formula; symmetry; method; predicted band gap Eg [eV]
triclinic SrIr2Se5; P1; ML-r2SCAN; 0.29
tetragonal Tc2O7; I-42d; ML-r2SCAN; 3.01
orthorhombic La3Ge2Pd; Pnma; ML-r2SCAN; 0.00
orthorhombic Au3Ga2Pb; Immm; ML-r2SCAN; 0.00
orthorhombic Co12Sn2Ge2PtAu; Cmm2; ML-r2SCAN; 0.00
tetragonal Y6Ta2Al2VBO3; I4/mmm; ML-r2SCAN; 0.00
Ca6CuZn5; Cmmm; ML-r2SCAN; 0.00
orthorhombic La2Zn5Sn; Cmcm; ML-r²SCAN+rVV10; 0.00